ML-r²SCAN predicts that LaTiVO₆ [No. 143] has a heat of formation of -3.22 eV atom⁻¹.
ML-r²SCAN predicts that TiV₂Ta₃ [No. 12] has a resistivity ρ at 300 K of 113 uOhm cm.
ML-r²SCAN gives Pm₂Zn₃Ga₃Sb₃S₇ [No. 160] an isotopically pure average lattice thermal conductivity at room temperature (r2SCAN, BTE) of 4.4 W/m-K.
ML-r2SCAN with HSE06 band edges gives Ga on Ge's site in Li2BeGeO4 [Pc] (in the growth that favours it most) (remark: further charges may be stable) a midgap formation energy of 0.31 eV.
ML-r2SCAN+U gives Sr₃CaMn₂Ti₂O₁₂ [No. 35] a heat of formation of -3.00 eV atom⁻¹.
ML-HSE predicts that Ca₃BeON₂ [No. 123] has an estimated band-gap energy of 2.22 eV.
ML-r²SCAN predicts that GdYCu2O4 [P-3m1] has a low-frequency dielectric constant of 11.0.
ML-r2SCAN with HSE06's shift predicts that amorphous germanium-antimony-sulfur (39 at.% Ge, 29 at.% Sb and 32 at.% S) (remark: a learned potential made the glass; this method failed a lab check) has an estimated Tauc-plot optical bandgap of 0.42 eV.
an ML model of a dielectric-dependent hybrid + spin-orbit coupling predicts that the β-Al₀.₇₅In₀.₂₅GaO₃/β-AlGaO₃ heterojunction grown on β-Al₀.₇₅Ga₁.₂₅O₃(010) (remark: this method failed a lab check) has a barrier height for electrons going from β-Al₀.₇₅In₀.₂₅GaO₃ to β-AlGaO₃ of 0.65 eV.
ML-r²SCAN gives the (100) surface plane of NbMo₃ [No. 223] a workfunction of 4.10 eV.
ML-r2SCAN+rVV10 predicts that 1L-HfSe₂ on a 1T-TaSe₂ electrode has an unrelaxed work of separation W_sep of 0.26 J m⁻².
ML-r2SCAN with HSE06's shift gives amorphous Al₄₀.₉Si₂.₆O₃₆.₁N₂₀.₃ (remark: a learned potential made the glass; this method failed a lab check) an estimated Tauc-plot optical bandgap of 4.54 eV.
ML-RPBE gives the (201̄) surface plane of Ca₃TiGa₃ [No. 12] an E_ads(N) from RPBE of -0.99 eV.
ML-r2SCAN+rVV10 with HSE06 band edges gives the InF₃(101̄4)/AlAs(110) heterojunction a barrier height for holes going from InF₃ to AlAs of -5.27 eV.
ML-r²SCAN gives crystalline Mo3WC4 on amorphous HfSiO4 with 7 O/nm² between them (remark: a learned potential made the glass; this method failed a lab check) a Φ_m,eff of 4.82 eV.
ML-r²SCAN gives amorphous Si₁₆.₇B₆.₄La₆.₄Ti₆O₆₄.₅ (remark: a learned potential made the glass) a static dielectric constant ε_0 of 9.1.
ML-r²SCAN gives the neutral gadolinium vacancy in fergusonite gadolinium niobate (in the gadolinium-rich limit) a formation energy of 14.93 eV.
ML-HSE predicts that Rb₃TiOF₅ [No. 107] has an estimated band-gap energy of 6.08 eV.
ML-r²SCAN gives amorphous La51B49 oxide (remark: a learned potential made the glass) a static dielectric constant ε_0 of 15.4.
ML-r2SCAN with HSE06's shift predicts that amorphous Zr₁₄.₄Y₉.₄La₆.₅Hf₅.₈O₆₄ (remark: a learned potential made the glass; this method failed a lab check) has an estimated Tauc-plot optical bandgap of 5.27 eV.
ML-r2SCAN+U gives the (110) surface plane of langbeinite-type K₂Ni₂(SO₄)₃ (from the bulk band edges) a VBM depth below vacuum of 7.34 eV.
ML-r2SCAN+rVV10 with HSE06 band edges gives the Ba₂ZrO₄(001)/cubic C(100) heterojunction, fit 2 a barrier height for holes going from Ba₂ZrO₄ to C of -0.40 eV.
ML-r2SCAN+rVV10 gives AgZn₂GaSe₄ [No. 121] a bulk modulus B of 65 GPa.
ML-r²SCAN gives the (111) surface plane of Ti₄MnIn₂Cu [No. 47] a surface energy per unit area of 1.66 J m⁻².